Surrogate-model predictions

At the surrogate HSE06 level, N on O's site next to interstitial Li in HfZrO4 (Pc) (an ordered alloy) (remark: shallow levels aren't counted) shows a ε(+4/+2) referenced to the valence band edge of 1.55 eV.

According to ML-HSE06, the Co_i defect as a nearest neighbour of one F atom in place of a host O atom in bixbyite In2O3 (remark: shallow levels aren't counted) has a transition level for +3/+2 relative to the VBM of 1.52 eV.

At the ML-HSE06 level, the As_O-Ge_Al complex in θ-Al2O3 (C2/m) shows a binding energy for As_O(0) + Ge_Al(+1) → As_O–Ge_Al(+1) of 0.59 eV.

At the ML-predicted HSE06 level, the Cu_Ca-F_i pair in fluorite CaF2 shows a binding energy of the complex formed via Cu_Ca(-3) + F_i(-1) → Cu_Ca–F_i(-4) of -0.67 eV.

At the estimated HSE06 level, the Sn_Si-Zn_Si complex in alpha-quartz SiO2 (remark: shallow levels aren't counted) shows a +1/0 thermodynamic level (from VBM) of 0.34 eV.

According to ML-predicted HSE06, a C_Si substitution next to a Ni_i interstitial in 4H-SiC (P63mc) has a binding energy of the pair in charge state 0 of 1.02 eV.

At the ML-estimated HSE06 level, the Pd_Si substitutional defect next to the Fe_i defect in diamond cubic Si (Fd-3m) shows a defect-pair binding energy for Pd_Si(-1) + Fe_i(0) → Pd_Si–Fe_i(-1) of 0.88 eV.

At the ML-estimated HSE06 level, fluorine on the oxygen site paired with molybdenum in place of one gallium atom in β-Ga2O3 shows a binding energy (Fermi level at the conduction band's bottom) of 0.07 eV.

At the estimated HSE06 level, the V_Si-Li_i complex in β-Si3N4 (P63/m) shows an energy released by the reaction v_Si(-3) + Li_i(+1) → v_Si–Li_i(-2) of 4.13 eV.

At the ML-predicted r2SCAN level, mobile interstitial Ca in charge state +2 in Cu2O (cuprite) shows an activation energy for migration of 0.55 eV.

At the estimated HSE06 level, the C_Hf-F_O pair in monoclinic HfO2 (P21/c) shows a binding energy of the +3 complex of 0.38 eV.

According to ML-predicted HSE06, the N_O substitutional defect with Sb substituting for Si as its nearest neighbour in orthorhombic Si2N2O has a binding energy of the -2 complex of -0.34 eV.

At the ML-predicted HSE06 level, Cd on Ga's site next to Zn on Ga's site in wurtzite GaN (P63mc) shows a binding energy for Cd_Ga(+1) + Zn_Ga(0) → Cd_Ga–Zn_Ga(+1) of 0.43 eV.

At the estimated HSE06 level, interstitial Co paired with the Ge interstitial at nearest-neighbour distance in germanium shows a binding energy (positive if they attract) (between neutral defects) of 0.7 eV.

According to surrogate HSE06, Se at a S site beside Ga substituting for S in bulk 2H-WS2 has a stabilization energy of the pair in Ga_S(-1) + Se_S(0) → Ga_S–Se_S(-1) of 0.1 eV.

According to ML-estimated HSE06, an O atom occupying a Si site paired with the Ge vacancy in SiGe, ordered as zinc blende (the real alloy is random) has a pair binding energy (O_Si(0) + v_Ge(-1) → O_Si–v_Ge(-1)) of 2.55 eV.

At the ML-predicted HSE06 level, a nearest-neighbor pair of Mo replacing a B atom and substitutional Be on the B sublattice in BN (F-43m) (remark: shallow levels aren't counted) shows a position of the +1/0 level above the VBM of 2.66 eV.

According to ML-predicted HSE06, La on the Hf sublattice and substitutional Ge on the Hf site side by side in HfSiO4 (I41/amd) (remark: shallow levels aren't counted) has a -1/-3 thermodynamic level (from VBM) of 5.22 eV.

According to ML-HSE06, a complex of Be occupying one Ti site and the F_O substitutional defect at nearest-neighbour separation in rutile TiO2 has a E_B (neutral) of 2.68 eV.

According to ML-HSE06, the O_C-Li_i pair in diamond (remark: shallow levels aren't counted) has a distance of the +2/+1 level below the conduction band of 5.09 eV.

At the ML-HSE06 level, the Ga_Ge substitutional defect immediately neighbouring substitutional O on the Ge site in rutile GeO2 (P42/mnm) (remark: shallow levels aren't counted) shows a transition level above valence band (+1/0) of 1.28 eV.

According to ML-estimated HSE06, the first-neighbour pair formed by Ga occupying one Si site and the N interstitial in ZrSiO4 (I41/amd) (remark: shallow levels aren't counted) has a thermodynamic -2/-3 level above the valence band of 5.35 eV.

At the ML-predicted HSE06 level, Nb at a Ga site next to a Cu interstitial in zinc-blende GaAs (remark: shallow levels aren't counted) shows a +1/-1 transition level relative to the CBM (downward) of 0.06 eV.

At the ML-predicted HSE06 level, the W-on-Ga substitution with Cr at an interstitial site as its nearest neighbour in InGaZnO4 (P2/m) (an ordered alloy) shows an energy released by the reaction W_Ga(+1) + Cr_i(0) → W_Ga–Cr_i(+1) of 0.57 eV.

According to surrogate HSE06, Sn atom at an interstitial site carrying total charge +4 in ZrO2 (tetragonal) has a rate-limiting migration barrier of 2.26 eV.

According to ML-HSE06, the interstitial Pt atom carrying total charge 0 in litharge-type SnO has an energy barrier for diffusion (excluding formation) of 0.86 eV.

According to estimated r2SCAN, diffusing F interstitials carrying total charge +1 in zinc-blende AlAs has an energy barrier for diffusion (excluding formation) of 1.36 eV.

According to estimated HSE06, a complex of substitutional yttrium on the aluminum sublattice and a K_i interstitial in wurtzite AlN has a neutral-state association energy of 0.29 eV.

At the estimated HSE06 level, substitutional N on the S site and the C-on-Mo substitution side by side in 2H-MoS2 (P63/mmc) shows a binding energy evaluated at the valence band's top of 0.31 eV.

According to surrogate HSE06, Cd replacing a Sn atom next to an extra, interstitial Li atom in tetragonal rutile SnO2 has a binding energy for all-neutral constituents of 2.81 eV.

At the surrogate HSE06 level, a nearest-neighbor pair of zinc at a titanium site and phosphorus on the titanium site in antiferrodistortive SrTiO3 shows a charge-neutral pair binding energy of 2.75 eV.

At the ML-estimated r2SCAN level, the -2 state of substitutional Sr on the Mg sublattice diffusing with a Mg vacancy in MgO (Fm-3m) (rock-salt) shows a migration barrier of 2.46 eV.